Q: What does ML-r²SCAN give for Sc2GeS (space group No. 166)?
A: The volume-normalised absorption cross-section of a small spherical particle in water over 400–700 nm is 17.0 μm²/μm³.

Task: estimate the ML-r²SCAN result for Sr2Ca4Y8Zn5Ru (space group C2).
Answer: volume-normalised absorption cross-section of a small spherical particle in water over 400–700 nm 26.6 μm²/μm³

Q: What does ML-r²SCAN give for MnAl5Si (space group No. 123)?
A: The volume-normalised absorption cross-section of a small spherical particle in water over 400–700 nm is 7.92 μm²/μm³.

Task: estimate the ML-r²SCAN result for Dy4Rh3Sn (space group No. 166).
Answer: volume-normalised absorption cross-section of a small spherical particle in water over 400–700 nm 19.4 μm²/μm³

Q: What does ML-r²SCAN give for Fe2ReAl (space group No. 123)?
A: The volume-normalised absorption cross-section of a small spherical particle in water over 400–700 nm is 11.4 μm²/μm³.

Task: estimate the ML-r2SCAN+rVV10 result for InBi3SbMo (space group No. 15).
Answer: volume-normalised absorption cross-section of a small spherical particle in water over 400–700 nm 9.3 μm²/μm³

Q: What does ML-r²SCAN give for Rh5Zr3 (space group Cmmm)?
A: The volume-normalised absorption cross-section of a small spherical particle in water over 400–700 nm is 10.3 μm²/μm³.

Q: What does ML-r²SCAN give for CdHgAs2Pd10 (space group No. 146)?
A: The volume-normalised absorption cross-section of a small spherical particle in water over 400–700 nm is 17.6 μm²/μm³.